Surrogate-model predictions

crystal, symmetry, system, functional, result
α-Al2O3, -, B at an Al site paired with a Ti atom occupying an Al site, ML-HSE06, neutral-state association energy 0.32 eV
HfZrO4, Pc, "complex of Mg on the Zr site and substitutional Ti on the Hf sublattice, an ordered alloy", estimated HSE06, binding energy at E_F = the conduction band's bottom -0.53 eV